These calculated values have been blurred a little, so none is exact.

The approximate r2SCAN (Ansatz, unrelaxed) number for the change in electron Schottky barrier height of Ga for Si in the film (site 7, with 7 Ti and 1 Si as neighbours) at a contact of amorphous Ti0.50Si0.50 on Si, sample 15 is 0.13 eV.
When Sb for Si in the film (site 4, with 7 Ti and 3 Si as neighbours) at a contact of amorphous Ti0.50Si0.50 on Si, sample 3 is treated with approximate r2SCAN (VASP, relaxed), the change in electron Schottky barrier height is 0.0 eV.
With exchange and correlation described by approximate r2SCAN (VASP, relaxed), the change in electron Schottky barrier height for Si-site Se at the junction of amorphous Ti0.50Si0.50 with Si (sample no. 10, layer 1, site no. 2, local environment: 2 Ti, 2 Si) is -0.18 eV.
Density functional theory with approximate r2SCAN (Ansatz, unrelaxed) puts the change in electron Schottky barrier height for In_Si at the a-Ti0.33Si0.67/Si contact (plane 2, site 1, 4 Si neighbours, sample 2) at 0.35 eV.
Density functional theory with approximate r2SCAN (VASP, relaxed) puts the change in electron Schottky barrier height for the As-on-Ge defect in atomic layer 1 (site 2, next to 2 Ge and 2 Si atoms) of the Si0.5Ge0.5/amorphous Ti0.50(Si,Ge)0.50 junction, sample 7 at -0.44 eV.
The approximate r2SCAN (VASP, relaxed) number for the change in electron Schottky barrier height of P for Si in plane 1 (site 6, with 4 Ti and 3 Si as neighbours) at a contact of amorphous Ti0.50Si0.50 on Si, wide sample 4 is about -0.08 eV.
The value we adopt for the approximate HSE06 + spin-orbit coupling change in electron Schottky barrier height of the amorphous Ti0.50(Si,Ge)0.50 contact to Si0.5Ge0.5 with Si replaced by P at film site 19 (neighbouring atoms 7 Ti, 1 Ge and 1 Si, wide sample 3) is 0.02 eV.
For B_Ge at the a-Ti0.50Ge0.50/Ge contact (plane 2, site 2, 4 Ge neighbours, sample 1), we find the approximate r2SCAN (VASP, relaxed) change in electron Schottky barrier height to be about 0.11 eV.
With approximate r2SCAN (VASP, relaxed, spin orbit: False), the change in electron Schottky barrier height for In substituting for Si in atomic plane 2 of the interface between amorphous Ni0.50(Si,Ge)0.50 and Si0.5Ge0.5 (site 1, coordinated by 2 Ge and 2 Si, sample 3) is about 0.1 eV.
